Approximate values from a learned model for real and hypothetical materials (not first-principles results):

When the F-43m ZrCoBi(100)/F-43m AlAs(110) heterojunction is calculated with ML-r2SCAN+rVV10 with HSE06 band edges, the hole barrier from the film into the substrate is 0.45 eV.
We ran ML-DFT (r2SCAN) on In1 Sn4 Sr2 Zn3 (space group P-4m2, #115) and found that its shear modulus G is 18.4 GPa.
When Zn2CuAl (space group I4/mmm) is calculated with ML-DFT (r2SCAN), the ρ(300 K) is 6.2 μΩ cm.
We ran ML-DFT (PBEsol) on Pa2CdC (space group P63/mmc) and found that its K0 is 98 GPa.
We ran ML-r2SCAN+rVV10 on bilayer TiO2 (remark: this method failed a lab check) and found that its energy per unit area required to separate the layers is 0.380 J m-2.
We ran ML-r2SCAN+rVV10 with HSE06 band edges on the Pmn21 Cu2ZnSiS4(110)/Pnnm FeAs2(101) heterojunction and found that its hole barrier from the film into the substrate is -0.47 eV.
We ran ML-hybrid DFT (HSE06) on As4 Cs3 In8 P6 (space group Cc, #9) and found that its estimated bandgap is 0.00 eV.
When the (001) surface of HgCr2O4 (space group P4122) is calculated with ML-DFT (r2SCAN), the ionization potential is 4.84 eV.
We ran ML-DFT (r2SCAN) on Rb2LiBP2O8 (space group P21/c) and found that its hole mass is 18.1 m_0.
We ran ML-r2SCAN+rVV10 on As1 In6 N5 (021) (space group C222, #21) and found that its surface formation energy is 1.35 J m-2.
When In12.8La9W9Bi3.8O65.4 glass is calculated with ML-r2SCAN with HSE06's shift (remark: a learned potential made the glass; this method failed a lab check), the estimated optical band gap (Tauc) is 3.84 eV.
We ran ML-r2SCAN+rVV10 on tin-germanium-phosphorus glass (7 at.% Sn, 21 at.% Ge and 72 at.% P) (remark: a learned potential made the glass) and found that its ΔE_form is 0.04 eV/atom.
We ran ML-r2SCAN and r2SCAN+rVV10 on BaAg2TiSe3S (space group P1) and found that its high-frequency dielectric constant ε∞ is 7.62.
When amorphous Y36Si31Al24Ta9 oxide is calculated with ML-DFT (r2SCAN) (remark: a learned potential made the glass), the energy of formation per atom is -3.30 eV/atom.
When Hf2Au on Si(001), with segregated Pt is calculated with ML-r2SCAN with HSE06 band edges (remark: this method failed a lab check), the n-SBH is 0.40 eV.
We ran ML-hybrid DFT (HSE06) on Ba1 Cs1 O6 Ta1 Ti1 (space group F-43m, #216) and found that its high-frequency dielectric constant ε∞ is 5.05.